| Crystal | Space group | System | Functional | Remark | Result |
|---|---|---|---|---|---|
| Rb2Bi2(SeO3)3F2 | Cm | interstitial Ag, in the growth that favours it most | ML-r2SCAN with HSE06 band edges | further charges may be stable | formation energy with the Fermi level at midgap 1.58 eV |
| Al6Cd2GaAuS11 | No. 121 | substitutional nickel impurity at the gallium site, in the growth that favours it most | ML-r2SCAN with HSE06 band edges | further charges may be stable | formation energy with the Fermi level at midgap 0.58 eV |
| Cu2AlBSe4 | I-4 | Mg on Cu's site, in the growth that favours it most | ML-r2SCAN with HSE06 band edges | further charges may be stable | formation energy with the Fermi level at midgap 1.63 eV |
| Na2Se | No. 225 | scandium interstitial, in the growth that favours it most | ML-r2SCAN+rVV10 with HSE06 band edges | further charges may be stable | formation energy with the Fermi level at midgap 0.57 eV |
| ordered Cd0.5Zn0.5Se | No. 160 | substitutional aluminum impurity at the zinc site, in the growth that favours it most | ML-r2SCAN+rVV10 with HSE06 band edges | further charges may be stable | formation energy with the Fermi level at midgap -0.40 eV |
| ordered Cd0.2Zn0.8Te | No. 119 | substitutional holmium impurity at the cadmium site, in the growth that favours it most | ML-r2SCAN with HSE06 band edges | further charges may be stable | formation energy with the Fermi level at midgap 1.33 eV |
| Ca2Y2Cu2As2Se9 | No. 5 | substitutional zirconium impurity at the yttrium site, in the growth that favours it most | ML-r2SCAN+rVV10 with HSE06 band edges | further charges may be stable | formation energy with the Fermi level at midgap 0.78 eV |
| ordered Zr0.5Ti0.5O2 | No. 13 | substitutional aluminum impurity at the titanium site, in the growth that favours it most | ML-r2SCAN with HSE06 band edges | further charges may be stable | formation energy with the Fermi level at midgap 0.33 eV |
| CsZnPuSe3 | No. 82 | plutonium vacancy defect, in the growth that favours it most | ML-r2SCAN+rVV10 with HSE06 band edges | further charges may be stable | formation energy with the Fermi level at midgap 0.91 eV |
| CsZn2SnP3 | No. 40 | cesium vacancy defect, in the growth that favours it most | ML-r2SCAN with HSE06 band edges | further charges may be stable | formation energy with the Fermi level at midgap 0.77 eV |
| CuAlGeTe4 | P21/m | Cu vacancy, in the growth that favours it most | ML-r2SCAN with HSE06 band edges | further charges may be stable | formation energy with the Fermi level at midgap 0.17 eV |
| ordered WSe0.8S1.2 | No. 160 | sulfur vacancy defect, in the growth that favours it most | ML-r2SCAN with HSE06 band edges | further charges may be stable | formation energy with the Fermi level at midgap 2.21 eV |
| Cd2P2O7 | No. 12 | cadmium vacancy defect, in the growth that favours it most | ML-r2SCAN with HSE06 band edges | further charges may be stable | formation energy with the Fermi level at midgap 1.60 eV |
| CrSbO4 | No. 109 | antimony antisite on the chromium site, in the growth that favours it most | ML-r2SCAN with HSE06 band edges | further charges may be stable | formation energy with the Fermi level at midgap -0.17 eV |
| Y2HgS4 | No. 119 | substitutional nitrogen impurity at the sulfur site, in the growth that favours it most | ML-r2SCAN+rVV10 with HSE06 band edges | further charges may be stable | formation energy with the Fermi level at midgap 3.43 eV |
| GeAsSe | No. 52 | gallium interstitial | an ML model of the study of a defect (r2SCAN+rVV10, against HSE06's band edges) | further charges may be stable | E_form (mid-gap Fermi level, growth conditions favoring the defect) 2.05 eV |